These calculated values have been blurred a little, so none is exact.

The table lists the approximate r2SCAN lowest obtained energy ΔE_min at 5.68 Å defect spacing and charge +1, measured from the closest-pair configuration for a defect pair of substitutional P and substitutional Sn (P_{Ge}–Sn_{Ge}) in diamond-cubic Ge (Fd-3m) as about 0.07 eV.
Within the approximate r2SCAN approximation, the lowest obtained energy ΔE_min at 3.33 Å defect spacing and charge 0, measured from the closest-pair configuration for a defect pair of a C-on-B substitution and a C-on-N substitution (C_{B}–C_{N}) in hexagonal BN takes the value about 2.1 eV.
System: a defect pair of a C-on-N substitution and a Cd-on-Ga substitution (C_{N}–Cd_{Ga}) in alpha-GaN; functional: approximate r2SCAN; lowest obtained energy ΔE_min at 3.23 Å defect spacing and charge -2, measured from the closest-pair configuration: about -0.75 eV.
The approximate r2SCAN data give the lowest obtained energy ΔE_min at 4.9 Å defect spacing and charge 0, measured from the closest-pair configuration for a defect pair of a Se-on-P substitution and a Zn-on-In substitution (Se_{P}–Zn_{In}) in zincblende InP (F-43m) as about 0.1 eV.
Going by approximate r2SCAN, the lowest obtained energy ΔE_min at 4.42 Å defect spacing and charge -3, measured from the closest-pair configuration for a defect pair of a C-on-O substitution and an Y-on-Hf substitution (C_{O}–Y_{Hf}) in orthorhombic HfO2 (Pca21) should be about -0.37 eV.
With exchange and correlation described by approximate r2SCAN, the lowest obtained energy ΔE_min at 4.79 Å defect spacing and charge -2, measured from the closest-pair configuration for a defect pair of a N-on-O substitution and a Sr-on-La substitution (N_{O}–Sr_{La}) in A-La2O3 is about -0.20 eV.
Approximate r2SCAN lowest obtained energy ΔE_min at 4.61 Å defect spacing and charge +1, measured from the closest-pair configuration for N on O's site next to a vacancy of O in monoclinic HfO2 (P21/c): about 0.83 eV.
Note on a defect pair of a F-on-O substitution and a Ti-on-Hf substitution (F_{O}–Ti_{Hf}) in polar orthorhombic HfO2 (Pca21): lowest obtained energy ΔE_min at 4.34 Å defect spacing and charge +1, measured from the closest-pair configuration with approximate r2SCAN is about 0.3 eV.
The approximate r2SCAN data give the lowest obtained energy ΔE_min at 4.52 Å defect spacing and charge -2, measured from the closest-pair configuration for a defect pair of a N-on-O substitution and an Y-on-Zr substitution (N_{O}–Y_{Zr}) in monoclinic ZrO2 (P21/c) as about -0.28 eV.
Entry for a defect pair of a Hf-on-La substitution and a Sr-on-La substitution (Hf_{La}–Sr_{La}) in A-La2O3: approximate r2SCAN lowest obtained energy ΔE_min at 5.45 Å defect spacing and charge 0, measured from the closest-pair configuration = 0.30 eV.
For a defect pair of a P-on-C substitution and a Sc-on-Si substitution (P_{C}–Sc_{Si}) in 4H-SiC, the lowest obtained energy ΔE_min at 3.15 Å defect spacing and charge 0, measured from the closest-pair configuration at the approximate r2SCAN level of theory is -0.2 eV.
System: C on O's site next to Ga on Hf's site in HfZrO4 (Pc, an ordered alloy); functional: approximate r2SCAN; lowest obtained energy ΔE_min at 4.09 Å defect spacing and charge -3, measured from the closest-pair configuration: about 0.4 eV.
For a defect pair of an As-on-N substitution and a vacant Ga site (As_{N}–Vac_{Ga}) in wurtzite GaN (remark: As_N–v_Ga can rearrange into a lower defect), the lowest obtained energy ΔE_min at 3.73 Å defect spacing and charge -3, measured from the closest-pair configuration expected from approximate r2SCAN is about 1.75 eV.
